Li4Be4As3PO16 (space group P-42m), neutral P vacancy, P-rich; ML-r²SCAN; E_f 12.9 eV
rhombohedral Mn₂Te₂Se (space group #166), neutral Se vacancy, Se-rich; ML-r²SCAN; E_f 2.2 eV
AlC2 (space group P63/mmc), neutral C vacancy, C-rich; ML-r²SCAN; E_f 1.6 eV
triclinic C₁₅H₁₁N₅O (space group #2), neutral O vacancy, O-rich; ML-r²SCAN; E_f 3.1 eV
trigonal Sc₂ZnCdIn₂S₈ (space group #143), neutral S vacancy, S-rich; ML-r²SCAN; E_f 2.1 eV
tetragonal SrSbO₄ (space group #88), neutral O vacancy, O-rich; ML-r²SCAN; E_f 0.2 eV
orthorhombic NdBCS (space group #64), neutral S vacancy, S-rich; ML-r2SCAN+rVV10; E_f 4.1 eV
cubic Y₃BiSe₃ (space group #198), neutral Se vacancy, Se-rich; ML-r²SCAN; E_f 4.2 eV
monoclinic Sr₈Bi₃TlTe₂ (space group #6), neutral Te vacancy, Te-rich; ML-r2SCAN+rVV10; E_f 4.4 eV
orthorhombic Cu₂ZnO₃ (space group #59), neutral Cu vacancy, Cu-rich; ML-r²SCAN; E_f 1.9 eV
hexagonal KNdF₄ (space group #174), neutral K vacancy, K-rich; ML-r²SCAN; E_f 8.0 eV
hexagonal ZnCu (space group #194), neutral Cu vacancy, Cu-rich; ML-r²SCAN; E_f 0.6 eV
monoclinic H₂₀C₃₀BrCl₃O₂ (space group #12), neutral H vacancy, H-rich; ML-r²SCAN; E_f 1.8 eV
tetragonal LaBi₂Cu₂S₄Cr₂ (space group #139), neutral Cr vacancy, Cr-rich; ML-r2SCAN+rVV10; E_f 1.0 eV
Zr5AgCe2 (space group P42/mcm), neutral Ag vacancy, Ag-rich; ML-r²SCAN; E_f 1.5 eV
orthorhombic Ag₅ZnGa₂ (space group #71), neutral Ag vacancy, Ag-rich; ML-r²SCAN; E_f 0.4 eV
GaAs2 (space group Pbam), neutral As vacancy, As-rich; ML-r2SCAN+rVV10; E_f 2.3 eV
monoclinic Sc₆AsSe₃ (space group #11), neutral Se vacancy, Se-rich; ML-r²SCAN; E_f 4.2 eV
LiInSeS (space group I212121), neutral Li vacancy, Li-rich; ML-r2SCAN+rVV10; E_f 3.8 eV
hexagonal BiNb₇O₁₉ (space group #188), neutral O vacancy, O-rich; ML-r²SCAN; E_f 3.8 eV
hexagonal SmN (samarium(III) nitride) (space group #187), neutral N vacancy, N-rich; ML-r²SCAN; E_f 2.8 eV
PrYCu2O2Te2 (space group P4mm), neutral Te vacancy, Te-rich; ML-r²SCAN; E_f 2.3 eV
tetragonal K₂AgAuCl₆ (space group #139), neutral Au vacancy, Au-rich; ML-r2SCAN+rVV10; E_f 2.0 eV
delta-Ni₅Ga₃, neutral Ga vacancy, Ga-rich; ML-r²SCAN; E_f 1.8 eV